Machine-learning estimates, not calculations

Formula, Symmetry, System, Functional, Result
h-boron nitride, No. 194, interstitial vanadium atom next to a Hf atom occupying a B lattice site, ML-predicted DFT-HSE06, Eb (energy cost of separating the pair) for Fermi energy at the conduction band edge 1.59 eV
hafnon (hafnium(IV) silicate), -, F-N pair (F(i)–N(O)), ML-DFT-HSE06, Eb (energy cost of separating the pair) for Fermi energy at mid-gap -0.38 eV